# Values estimated by a neural network for possibly hypothetical materials

Formula & Symmetry & Method & Hydrostatic bulk modulus [GPa] \\
\hline
Ca3RhPd & Fmmm & ML-r²SCAN & 46 \\
Ba$_4$ZrSb$_4$ & P$\bar{1}$ & ML-r²SCAN & 28 \\
Pu$_6$Ge$_2$SbSe$_3$ & C2/m & ML-r²SCAN & 58 \\
Sn$_3$MnZn$_2$ & P4/mmm & ML-r²SCAN & 59 \\
SrAu$_{13}$ & Fm$\bar{3}$c & ML-r²SCAN & 123 \\
ZrNbSi$_6$ & P4/mmm & ML-r²SCAN & 149 \\
La$_2$FePdC & P4/mmm & ML-r²SCAN & 85 \\
Y3ZnTe & C2/m & ML-r²SCAN+rVV10 & 59 \\
BiPO$_4$ & Ibca & ML-r²SCAN+rVV10 & 96 \\
La3SeS2 & P-4m2 & ML-r²SCAN+rVV10 & 81 \\
HfPtSn & P$\bar{6}$2m & ML-r²SCAN & 158 \\
W2AlB2 & P42/nmc & ML-r²SCAN & 295 \\
AsOF$_3$ & P$\bar{1}$ & ML-r²SCAN+rVV10 & 16 \\
Ni$_2$Cu & P$\bar{3}$m1 & ML-r²SCAN & 200 \\
SrSnAs$_2$ & P2$_1$/c & ML-r²SCAN & 37 \\
InMn$_2$O$_5$ & Pbam & ML-r²SCAN+U & 168 \\
Ba$_9$Zn$_2$Cd$_4$Si$_6$Sb$_6$ & P3m1 & ML-r²SCAN+rVV10 & 41 \\
MgCoF$_4$ & C2/c & ML-r²SCAN+U & 89 \\
SrScAgSe2S & Cmcm & ML-r²SCAN & 56 \\
Mg$_3$CuIn$_{12}$ & P4/mmm & ML-r²SCAN & 47 \\
BaCa$_2$Se$_3$ & Immm & ML-r²SCAN+rVV10 & 47 \\
Pt$_6$ZnSi$_8$ & R$\bar{3}$ & ML-r²SCAN & 172 \\
Sr$_6$Co(CN$_2$)$_2$N$_3$ & P2$_1$2$_1$2 & ML-r²SCAN & 62 \\
Pd$_2$NiGa & P4/mmm & ML-r²SCAN & 183 \\
La$_2$Ti$_4$O$_{11}$ & P321 & ML-r²SCAN & 162 \\
KHV$_2$O$_5$ & Pnma & ML-r²SCAN & 37 \\
NbV4In2Ga4Ge8 & P1 & ML-r²SCAN & 108 \\
CaZrFe$_4$Sn$_4$ & P4/mmm & ML-r²SCAN & 84 \\
Ga$_2$MnTeSe$_2$ & P2$_1$/m & ML-r²SCAN+rVV10 & 25 \\
ZnLaAgS$_2$Se & Cmcm & ML-r²SCAN+rVV10 & 52 \\
RhIrGa$_2$ & P4/mmm & ML-r²SCAN & 228 \\
Cu$_2$In$_3$Sb & P$\bar{4}$m2 & ML-r²SCAN & 67 \\